A fitted model's guesses (not simulated directly).

formula	functional	remark	W_sep [J m-2]
rhombohedral barium titanate (11-20)/vacancy-ordered double perovskite cesium zirconium chloride (100)	ML-r²SCAN+rVV10	this method failed a lab check	0.35
body-centered tetragonal indium(110)/scheelite calcium tungstate (101), lattice match 4	ML-r²SCAN+rVV10	this method failed a lab check	0.43
cubic thorium mononitride (100)/rock-salt cadmium oxide (100)	ML-r²SCAN+rVV10	this method failed a lab check	2.44
bcc niobium(110)/α-SeO2(100)	ML-r²SCAN+rVV10	this method failed a lab check	5.91
I4/mmm SrGa4(101) on I-42d AgInS2(110)	ML-r²SCAN+rVV10	this method failed a lab check	1.41
rock-salt magnesium oxide (100)/rhombohedral aluminum fluoride (10-14)	ML-r²SCAN+rVV10	this method failed a lab check	0.76
fcc gold(110)/hexagonal ruthenium(0001)	ML-r²SCAN+rVV10	this method failed a lab check	3.31
Fd-3m HfMo2(100) on R-3m AgInO2(01-12)	ML-r²SCAN+rVV10	this method failed a lab check	3.73
Fm-3m VH2(110) on P6/mmm MgB2(0001), fit 3	ML-r²SCAN+rVV10	this method failed a lab check	4.21
hexagonal praseodymium bromide (10-10)/cubic TmMg(110)	ML-r²SCAN+rVV10	this method failed a lab check	0.80
P4/nmm BiOF(001) on Fm-3m SnF3(100)	ML-r²SCAN+rVV10	this method failed a lab check	0.48
trigonal Ag2BaS2(0001)/rhombohedral strontium nitride bromide (0001)	ML-r²SCAN+rVV10	this method failed a lab check	0.41